Estimates, from a fitted model

# ML-estimated static dielectric constant; ML-estimated volume per atom [Å³]; ML-estimated temperature of fusion [K]; ML-estimated fundamental band gap [eV]; ML-estimated Debye characteristic temperature [K]
AsH$_{0.8}$F$_{4.2}$ 5.7 13.9 264 6.98 200
ZnFePO$_{5}$ 10.5 11.3 1325 2.48 503
PbZr$_{0.72}$Ti$_{0.28}$O$_{3}$ (lead zirconium titanium oxide) 139 13.9 1517 3.69 326
BeAlCO$_{4}$(OH) 5.9 8.9 1153 7.48 719
BaSr(HoO4)2 14.1 14.8 1762 4.25 352
Mg$_{3}$(AuO$_{3}$)$_{2}$ 8.9 11.5 1545 2.37 390
Cs$_{3}$FeCl$_{5}$ (cesium iron chloride) 5.9 34 791 3.23 150
H$_{3}$O$_{3}$Sc 12.3 8.9 914 5.92 519
LaGd$_{2}$IO$_{4}$ 16.6 18.8 2214 4.47 272
EuCaCO$_{3}$ (P6$_{3}$mc, No. 186) 10.0 15.0 1540 2.25 349
RbNd2PO6 14.0 14.7 1892 5.83 393
CsBi$_{2}$BrO$_{6}$ 18.1 19.0 924 3.30 188
Na$_{2}$Ga$_{2}$PdBr$_{10}$ (sodium gallium palladium bromide) 5.4 31 539 2.49 127
Fe2S3 16.9 15.9 1193 0.82 376
Ba$_{2}$Mg$_{0.98}$Zn$_{0.02}$WO$_{6}$ 18.3 13.3 2211 3.60 422
Na$_{2}$Pd$_{0.99}$Cu$_{0.01}$S$_{2}$O$_{8}$ 5.7 13.7 839 2.38 307
BaHf$_{0.63}$Si$_{0.37}$O$_{3}$ 20.6 14.2 2447 5.53 451
SnTl2MgO6 16.0 12.3 1525 2.38 368
DyPbO$_{3}$ (dysprosium lead oxide) 26.7 14.8 1753 2.17 319
Cu$_{3}$(NO$_{4}$)$_{2}$ 7.0 11.7 709 2.69 312
K2GeI6 8.8 40 636 1.41 112
V$_{2}$Zn$_{3}$H$_{16}$O$_{16}$ 6.5 9.3 590 3.66 382
Eu$_{2}$Sc$_{2}$H$_{5}$NO$_{11}$ 12.0 10.6 1147 3.26 391
CaBa$_{0.05}$Sr$_{3.95}$Ta$_{4}$O$_{15}$ 34.5 13.4 1960 4.37 404
Ba$_{0.68}$Sr$_{0.32}$Se$_{2}$O$_{5}$ 10.5 16.5 956 4.31 244
Sr$_{2}$LaCu$_{2}$GaS$_{7}$ 13.8 22 1374 2.19 296
Ba$_{4}$GdO$_{8}$Ta 26.4 17.2 2222 4.30 322
Sr$_{13}$Dy$_{3}$Ru$_{3}$Cl$_{6}$O$_{19}$ 12.5 17.0 1794 1.59 332
Pb$_{0.8}$Mn$_{0.2}$S$_{2}$ (lead manganese sulfide) 33.8 23 990 1.29 199
MoI6 9.3 38 509 0.82 106
P-1 Re2As4O13 10.5 14.4 854 1.89 269
K$_{0.08}$Rb$_{0.92}$F (potassium rubidium fluoride) 6.3 23 1010 9.95 229